Values estimated by a neural network

CsFeH3CP2O10 [P21/c] | ML-r2SCAN+U and HSE06 | static dielectric constant: 6.43
TiN(001) on Nb2O5(100) (B-type pentoxide structure) | ML-r2SCAN+rVV10 (remark: this method failed a lab check) | work of separation: 1.39 J/m²